Estimated by a model fitted to DFT

ML-r2SCAN+rVV10 run on cadmium diphosphide (110) with a silicon(100) overlayer finished: interface separation energy = 1.5 J/m2
ML-r2SCAN+rVV10 run on PtCoO2(11-20) with a CaTi2O4(001) overlayer finished: interface separation energy = 3.1 J/m2
ML-r2SCAN+rVV10 run on P42/ncm AuI(001) on I4/mmm KrF2(112) finished: interface separation energy = 0.2 J/m2
ML-r2SCAN+rVV10 run on Pm-3m NdHg(100) on Fm-3m Li2Te(111) (remark: this method failed a lab check: work of separation) finished: interface separation energy = 0.9 J/m2
ML-r2SCAN+rVV10 run on V3Sb(100) with a titanium nitride (100) overlayer finished: interface separation energy = 2.8 J/m2
ML-r2SCAN+rVV10 run on silver chloride (110) with a Zr5Te4(100) overlayer (remark: this method failed a lab check: work of separation) finished: interface separation energy = 1.4 J/m2
ML-r2SCAN+rVV10 run on Hf3AlN(010) with a NdPt2(110) overlayer finished: interface separation energy = 4.3 J/m2
ML-r2SCAN+rVV10 run on bcc tungsten(110) with a rhenium(0001) overlayer finished: interface separation energy = 6 J/m2